Approximate values: calculated results with some random noise added.

We report the approximate r2SCAN+rVV10 with HSE06 band edges valence band offset (ZnAs relative to NiF₂) for Pbca ZnAs(010) on P42/mnm NiF2(100) as about 3.44 eV.
Using approximate r2SCAN+rVV10 with HSE06 band edges, we find that the valence band offset (SrZn₂P₂ relative to RbTbS₂) for the trigonal SrZn₂P₂(0001)/rhombohedral RbTbS₂(0001) heterointerface (remark: 4f levels left out) is about -1.09 eV.
This section concerns P21/m PbTi3O7(001) on F-43m BAs(111)B, whose valence band offset (PbTi₃O₇ relative to BAs) in approximate r2SCAN+rVV10 with HSE06 band edges is -2.68 eV.
Turning to I4/mmm CaO2(001) on Pnma GeS(100), the approximate r2SCAN+rVV10 with HSE06 band edges valence band offset (CaO₂ relative to GeS) amounts to -1.05 eV.
